Estimates, from a fitted model

For each compound: ML-estimated compression modulus [gigapascals]; ML-estimated total thermal conductivity [W/mK]; ML-estimated highest phonon frequency [meV]; ML-estimated formation energy [eV/atom]
BMgAu2 = 130 41 65.5 -0.24
Ag0.6Na0.4SbTe2 = 35 0.52 19.8 -0.28
ZnCuNiPt = 180 90 30.7 -0.27
Li4Fe2Se3O12 = 60 2.4 111 -1.56
Pd0.7Rh0.3 = 210 76 27.7 0.04
HfTaClTi = 110 8.0 41.4 -0.76
Zn2Cr0.3P1.7O7 = 76 2.9 153 -2.26
Cd2MnTe3 = 38 1.6 22.3 -0.50
Ca0.05Ba0.95F2 = 58 4.0 36.5 -4.18
Zr2BiC = 130 19 67.2 -0.85
SmYO3 = 150 2.5 76.3 -3.87
Tl0.06Sr1.94SeF2 = 58 2.6 35.2 -3.45
ScTaO4 (scandium orthotantalate) (I41/amd) = 200 5.3 107 -3.50
Ca2FeH6 (dicalcium iron hexahydride) = 62 4.2 221 -0.57
KTlSe4 = 20 0.59 31.1 -0.49
RuTl2 = 73 11 23.0 0.18
Ti3Te = 110 3.5 36.1 -0.51
CRh3 = 270 22 69.4 -0.01
PrZnSe3 = 61 0.9 29.3 -1.47
Sc2CdO4 = 170 7.2 78.9 -3.20
PtSn1.4Sb1.6 (Im-3) = 100 6.1 23.4 -0.48
Hf(Mo3O4)2 = 190 3.6 84.5 -1.93
K2Sm6TiSi3O18 = 120 1.8 121 -3.45
V0.25Mn0.75 = 130 14 36.0 -0.17
Ni3N0.08P0.92 = 200 11 59.5 -0.47
Cs0.95Rb0.05O1.87 = 18 0.9 140 -1.01
Hf0.15Ti0.85O2 = 190 3.1 104 -3.34
DySc2 = 50 11 24.7 -0.10
CdBa2Ge2O7 = 80 2.1 103 -2.42
KFeSe2O6 = 37 2.3 106 -1.36
RbLaNb2O7 = 77 1.5 113 -3.09
MoN2 (molybdenum dinitride) = 330 56 119 -0.25